Machine-learning estimates, not calculations

Crystal & System & Functional & Long-range migration barrier [eV] \\
\hline
BAs & Ti substituting B and migrating via a B vacancy in the 0 charge state, zinc-blende & ML-predicted HSE06 & 4.14 \\